Within ML-r²SCAN+rVV10, an Al(111)/NbN(001) stack (remark: this method failed a lab check) is found to have a work of adhesion (at most twice the metal's surface energy) of 1.63 J/m².